compound  space group  case  method  remark  result
MoMnSnIr  Pmmm  -  ML-r²SCAN  -  shear modulus 84 GPa
KV3O8  P21/m  -  ML-r²SCAN  -  electronic permittivity by r2SCAN 4.27
monoclinic Cu2O14Sr9Zn4  C2/m, no. 12  Fe at the Zn position (Fe_Zn)  ML-DD-RSH-CAM  further charges may be stable  transition level above valence band (+1/0) 3.71 eV
trigonal ordered HfSe1.5Te0.5  P-3m1, no. 164  -  ML-r2SCAN and r2SCAN+rVV10  -  static permittivity 32.7